Neural-network predictions for materials that may not exist

ML-r2SCAN with HSE06 band edges run on BaZrO3 (space group R-3c, no. 167), Tb substitutional on Zr (remark: further charges may be stable; 4f levels left out) finished: transition level above valence band (0/-1) = 0.67 eV
ML-r²SCAN run on AlGa2Mo9N15 (space group P-1, no. 2) finished: plasma frequency = 1.53 eV
ML-r2SCAN+U run on InMoNbO6 (space group P42nm, no. 102) finished: hole mass = 5.7 m_e
ML-r2SCAN+rVV10 with HSE06 band edges run on tetragonal AlInP2(112) [zincblende (110)] deposited on scheelite-type SrZnF4(001) finished: valence offset (film less substrate) = 4.98 eV
ML-r²SCAN run on ordered Hg0.8Zn0.2Se (space group P21, no. 4), (001) face finished: surface energy = 0.16 J/m²
ML-r²SCAN run on Y3Au2/InGaAs2(001) interface finished: interface energy = -1.52 J/m²
ML-r2SCAN+rVV10 run on NaAg2YBr6 (space group R3, no. 146) finished: hole mass = 2.03 m_e
ML-r2SCAN+rVV10 run on Fr2Ca6At3I7F8 (space group P1, no. 1) finished: electron effective mass = 1.34 electron masses
ML-r²SCAN run on amorphous SiO2/HfO2 with a mixed-oxide dipole layer (75% Ge, 25% Mo) (remark: a learned potential made the glass; this method failed a lab check; the HfO2 is largely crystalline) finished: threshold shift = -0.145 V
ML-HSE06+SOC run on In0.1875Al0.4375Ga0.375N/AlGaN (68.75% Al) heterostructure (substrate: Al0.1875Ga0.8125N(10−10)) (remark: this method failed a lab check) finished: electron barrier from the first layer into the second = 0.80 eV
ML-HSE run on BeGaAlSe4 (space group I-4) finished: electronic permittivity = 5.96
an ML model of a dielectric-dependent hybrid+SOC run on Ba0.5Pb0.5Hf0.75Sn0.25O3/CaZrO3 heterostructure (substrate: LaScO3(001)) (remark: this method failed a lab check) finished: hole barrier from the first layer into the second = 0.69 eV
ML-r²SCAN run on ordered In0.2Al0.8N (space group I-4, no. 82), (130) face finished: surface energy = 2.49 J/m²
ML-r2SCAN+rVV10 with HSE06 band edges run on CuZn(110) on Zr-ended SrZrO3(010) (orthorhombic perovskite structure) finished: electron barrier = 2.08 eV
ML-r²SCAN run on Sc4Ni2Ru (space group P-1, no. 2) finished: estimated band gap = 0.00 eV
ML-r²SCAN run on Hf4CuSi4/β-Ga2O3(100) interface finished: interface energy = -1.92 J/m²
ML-r2SCAN+rVV10 run on Pu2Sc5Tl7S14 (space group Pnnm, no. 58), (101) face finished: surface energy = 0.58 J/m²
ML-r2SCAN+rVV10 run on Ni(001)–LiTaO3(10−10) interface (remark: this method failed a lab check) finished: work of separation = 1.50 J/m²
ML-r2SCAN+rVV10 run on SrSn2O4 (space group Imma, no. 74) finished: shear modulus = 20.4 GPa
ML-r²SCAN run on SrCa2Sn9 (space group P4/mmm) finished: plasma frequency = 4.78 eV
ML-r2SCAN on a learned potential's paths run on La3IrO6 (space group R-3), O migration by the vacancy mechanism, charge: -2, path: the easiest finished: migration barrier = 1.28 eV
ML-r²SCAN run on Ba4NiAg3Pd6 (space group P4/nmm, no. 129), Ag_Ni + Ni_Ag antisite pair, charge: 0 finished: energy to exchange two nearby atoms = 0.04 eV
ML-r2SCAN+rVV10 run on Rb2CaPuSe2Br10Cl6 (space group P2/m, no. 10) finished: estimated band gap = 0.96 eV
ML-r2SCAN+rVV10 run on Rb2AlSi (space group C2/c) finished: shear modulus = 7.0 GPa